Calculated results with some random noise added

approximate HSE06 predicts that the Si_Hf-Ta_Hf pair in Hf0.5Zr0.5O2 in hafnia's polar orthorhombic form, with Hf and Zr in alternate (001) planes has a binding energy (positive if they attract) (between neutral defects) of 0.29 eV.

approximate HSE06 predicts that a nearest-neighbor pair of an O atom at an interstitial site and substitutional Si on the Hf sublattice in ferroelectric orthorhombic HfO2 (remark: the host may rearrange around O_i(+2)) has a fixed-charge binding energy for Si_Hf(0) + O_i(+2) → Si_Hf–O_i(+2) of 1.77 eV.

approximate HSE06 gives a single Zr atom replacing Ga next to H at an interstitial site in monoclinic Ga2O3 a binding energy with pair and constituents neutral of 0.1 eV.

approximate HSE06 gives a Sb_Si substitution beside substitutional P on the Si sublattice in diamond cubic Si a binding energy (attraction positive) for P_Si(+1) + Sb_Si(+1) → P_Si–Sb_Si(+2) of -0.75 eV.